About these data: all values are estimated by a machine-learned model of the named method and are neither calculated nor measured. Some random noise has been added.

Going by ML-predicted HSE06, the incremental interstitial binding energy for an interstitial Pt atom added to a vacancy decorated with three Sn on adjacent substitutional sites in Si (Fd-3m) (remark: all defects neutral) should be about 2.5 eV.
In the case of a single Hf atom replacing Ge as a nearest neighbour of the Na_i defect in SiGe (F-43m) (remark: all defects neutral), the defect-defect binding energy from ML-predicted HSE06 is 1.2 eV.
Note on a complex of the Al-on-Si substitution and the C interstitial at nearest-neighbour separation in SiGe, ordered as zinc blende (the real alloy is random): pair stabilization energy (energy saved by combining two neutral defects into a neutral complex) with ML-predicted HSE06 is 1.4 eV.
If ML-predicted HSE06 is used for the Pd_i defect trapped by a single Sn3V defect in Si (Fd-3m), the resulting sequential binding energy (energy with which the preformed neutral cluster holds one further neutral interstitial) is 2.00 eV.
For the trapping energy (energy released when the neutral cluster binds one more neutral interstitial) of the complex formed when a single Li interstitial joins a vacancy decorated with one Sn on adjacent substitutional sites in Ge (Fd-3m), ML-predicted HSE06 yields 1.5 eV.
The ML-predicted HSE06 functional places the defect-pair binding energy (all species neutral, positive for attraction) for Pd at an interstitial site and interstitial vanadium on neighbouring sites in Ge at 0.8 eV.
Based on ML-predicted HSE06, the interstitial-to-cluster binding energy for the defect in silicon made by adding a single Zn interstitial to the Te2V cluster (remark: all defects neutral) is estimated at 3.6 eV.
For the pair stabilization energy (energy saved by combining two neutral defects into a neutral complex) of the nearest-neighbour configuration of an extra Zr atom between lattice sites and Zn at a site normally held by Ge in germanium, ML-predicted HSE06 yields 1.9 eV.
ML-predicted HSE06 | the defect in germanium made by adding an interstitial W atom to a vacancy decorated with two C on adjacent substitutional sites (remark: all defects neutral) | incremental interstitial binding energy | 5.1 eV
ML-predicted HSE06 | the Hf interstitial attached to a vacancy whose nearest neighbours include two Te in Si | capture energy (drop in energy on adding one neutral interstitial to the neutral cluster) | 1.9 eV
ML-predicted HSE06 predicts the stepwise interstitial binding energy for one Zr atom in an interstitial position held at a complex of one vacancy and four N on adjoining lattice sites in Si (Fd-3m) (remark: all defects neutral) to be 0.9 eV.
For the Cl-on-Si substitution adjacent to Re on the Si sublattice in silicon, we find the ML-predicted HSE06 pairing energy (isolated neutral defects minus neutral pair, positive if bound) to be 2.40 eV.
With ML-predicted HSE06, the neutral-state binding energy for an interstitial vanadium atom next to substitutional Re on the Si site in SiGe (F-43m) is 2.57 eV.
As for the O interstitial and one Pt atom in place of a host Ge atom in adjacent positions in the SiGe lattice, the pair dissociation energy (energy needed to split the neutral pair into isolated neutral defects) with ML-predicted HSE06 comes out at about 0.6 eV.
Checked the ML-predicted HSE06 incremental interstitial binding energy for interstitial Zr held at a vacancy decorated with one Bi on adjacent substitutional sites in Si (remark: all defects neutral) and got 2.9 eV.
Going by ML-predicted HSE06, the binding energy (drop in energy from two distant neutral defects to one neutral pair) for SiGe, ordered as zinc blende (the real alloy is random) containing Ca at a site normally held by Si and one B atom in place of a host Ge atom as nearest neighbours should be about 0.84 eV.
If ML-predicted HSE06 is used for a single Mo interstitial paired with the Zr_Si substitutional defect at nearest-neighbour distance in Si, the resulting pair binding energy (neutral charge states, negative if unbound) is about 1.3 eV.
With ML-predicted HSE06, the association energy (energy released on pairing, with all species neutral) for the N interstitial in the first coordination shell of the Pt interstitial in germanium is about 2.0 eV.
